Surrogate-model predictions

formula, space group, system, theory, result
α-Al2O3, -, V_{Al}–C_{O} center, ML-predicted DFT-HSE06, "binding energy Eb (Fermi energy at the valence band edge, energy released on pairing) 4.21 eV"
ferroelectric orthorhombic HfO2, -, As_{O}–Ag_{Hf} center, estimated DFT-HSE06, "binding energy Eb ((Ag_{Hf}–As_{O})^-2 formed from Ag_{Hf}^-3 + As_{O}^+1, energy released on pairing) 1.62 eV"
3C-SiC, -, Sc_{Si}–O_{C} center, surrogate DFT-HSE06, "binding energy Eb ((O_{C}–Sc_{Si})^+1 formed from O_{C}^+2 + Sc_{Si}^-1, energy released on pairing) 2.46 eV"
monoclinic ZrO2, "P2_1/c, no. 14", P_{O}–Cl_{O} center, surrogate DFT-HSE06, "binding energy Eb ((Cl_{O}–P_{O})^+6 formed from Cl_{O}^+1 + P_{O}^+5, energy released on pairing) -0.04 eV"
diamond cubic Si, -, K_{i}–Co_{i} center, ML-estimated DFT-HSE06, "binding energy Eb (neutral pair from neutral constituents, energy released on pairing) 0.2 eV"